# Values estimated by a neural network for real and hypothetical materials (not first-principles results)

formula; symmetry; case; method; valence band maximum below the vacuum level [eV]
rhombohedral ZrWMoO8; R3, no. 146; (01-12) surface, from the bulk band edges; ML-HSE; 10.05